Surrogate-model predictions

When Pt migration by the interstitial mechanism in Sc2O3 in Ia-3 (bixbyite, charge 0) is calculated with ML-estimated DFT (r2SCAN), the migration barrier is 1.55 eV.

We ran estimated hybrid DFT (HSE06) on the rhenium-titanium pair (Re(Zr)–Ti(Si)) in zircon (O₄SiZr) and found that its pair binding energy (isolated defects minus complex) for (Re(Zr)–Ti(Si))⁻² from Re(Zr)⁻¹ + Ti(Si)⁻¹ is 0.44 eV.

When the gold-bismuth pair (Au(C)–Bi(C)) in cubic diamond (C) is calculated with estimated hybrid DFT (HSE06), the pair binding energy (isolated defects minus complex) for (Au(C)–Bi(C))⁰ from Au(C)⁻¹ + Bi(C)⁺¹ is 4.36 eV.

When interstitial iron (Feᵢ) diffusion in SeZn (q = +2) is calculated with surrogate hybrid DFT (HSE06), the migration barrier is 0.63 eV.

When Ba on Ga's site next to Ge on Ga's site in β-Ga2O3 in C2/m is calculated with estimated hybrid DFT (HSE06), the pair binding energy (isolated defects minus complex) for Fermi level at the conduction band minimum is 0.53 eV.

We ran ML-predicted hybrid DFT (HSE06) on Al on Zn's site next to C on O's site in wurtzite ZnO in P63mc and found that its pair binding energy (isolated defects minus complex) for Fermi level at the valence band maximum is -1.78 eV.

When the nitrogen-sulfur pair (N(O)–S(O)) in baddeleyite (O₂Zr) is calculated with ML-estimated hybrid DFT (HSE06), the pair binding energy (isolated defects minus complex) for (N(O)–S(O))⁺³ from N(O)⁺¹ + S(O)⁺² is 2 eV.

We ran estimated hybrid DFT (HSE06) on the beryllium-manganese pair (Be(Ga)–Mnᵢ) in CuAu-I ordered As₂GaIn in P-4m2 (alloy with ordered site occupancy) (remark: shallow levels aren't counted) and found that its E_CBM - E(0/+1) is 0.05 eV.

When the copper-nitrogen pair (Cu(La)–N(O)) in hexagonal La₂O₃ in P-3m1 is calculated with ML-hybrid DFT (HSE06) (remark: shallow levels aren't counted), the E(+2/+3) - E_VBM is 1.75 eV.

We ran surrogate hybrid DFT (HSE06) on S migration by the vacancy mechanism in Y3Al5O12 in Ia-3d (garnet, on O's site, paired with a vacancy of O, charge 0) and found that its migration barrier is 3.68 eV.

We ran ML-estimated hybrid DFT (HSE06) on the arsenic-gallium pair (As(S)–Ga(S)) in 2H-S₂W in P6₃/mmc (remark: shallow levels aren't counted) and found that its E_CBM - E(-2/-1) is 0.24 eV.

We ran ML-predicted hybrid DFT (HSE06) on the chlorine-titanium pair (Cl(O)–Ti(Be)) in wurtzite BeO (remark: shallow levels aren't counted) and found that its E(+1/+2) - E_VBM is 4.4 eV.

When interstitial C next to interstitial H in diamond-cubic Ge in Fd-3m is calculated with surrogate hybrid DFT (HSE06), the pair binding energy (isolated defects minus complex) for neutral pair from neutral constituents is 2.31 eV.

We ran ML-estimated hybrid DFT (HSE06) on the gallium-oxygen pair (Ga(Zr)–O(Hf)) in HfO₄Zr in Pc (alloy with ordered site occupancy) and found that its pair binding energy (isolated defects minus complex) for (Ga(Zr)–O(Hf))⁻³ from Ga(Zr)⁻¹ + O(Hf)⁻² is 0.26 eV.

We ran estimated hybrid DFT (HSE06) on the boron-lutetium pair (B(Hf)–Lu(Hf)) in o-HfO₂ in Pca2₁ and found that its pair binding energy (isolated defects minus complex) for (B(Hf)–Lu(Hf))⁰ from B(Hf)⁺¹ + Lu(Hf)⁻¹ is 1.07 eV.

When interstitial copper (Cuᵢ) diffusion in tetragonal OSn (q = +2) is calculated with surrogate DFT (r2SCAN), the migration barrier is 0.73 eV.

We ran surrogate hybrid DFT (HSE06) on In on Al's site next to Y on Al's site in theta-Al2O3 in C2/m and found that its pair binding energy (isolated defects minus complex) for neutral pair from neutral constituents is 0 eV.

We ran ML-estimated hybrid DFT (HSE06) on Mn on Ga's site next to Zn on Ga's site in wurtzite GaN in P63mc and found that its pair binding energy (isolated defects minus complex) for (Mn(Ga)–Zn(Ga))⁻² from Mn(Ga)⁻¹ + Zn(Ga)⁻¹ is -0.48 eV.

When the calcium-strontium pair (Ca(In)–Sr(In)) in bixbyite In₂O₃ is calculated with ML-estimated hybrid DFT (HSE06), the pair binding energy (isolated defects minus complex) for (Ca(In)–Sr(In))⁻² from Ca(In)⁻¹ + Sr(In)⁻¹ is -0.43 eV.

When the cadmium-nitrogen pair (Cd(Zn)–N(O)) in GaInO₄Zn in P2/m (alloy with ordered site occupancy) is calculated with surrogate hybrid DFT (HSE06) (remark: shallow levels aren't counted), the E(+4/+5) - E_VBM is 0.14 eV.

We ran ML-estimated hybrid DFT (HSE06) on the beryllium-tungsten pair (Be(Hf)–W(Si)) in HfO₄Si in I4₁/amd (remark: shallow levels aren't counted) and found that its E_CBM - E(-1/0) is 2.94 eV.

We ran ML-estimated hybrid DFT (HSE06) on the aluminum-strontium pair (Al(Mo)–Sr(Mo)) in 2H-MoS₂ and found that its pair binding energy (isolated defects minus complex) for neutral pair from neutral constituents is 1.35 eV.

When the molybdenum-sulfur pair (Mo(Al)–S(N)) in AlN is calculated with ML-hybrid DFT (HSE06), the pair binding energy (isolated defects minus complex) for neutral pair from neutral constituents is 1.99 eV.

When interstitial rhenium (Reᵢ) diffusion in InP (q = +2) is calculated with ML-estimated DFT (r2SCAN), the migration barrier is 1.26 eV.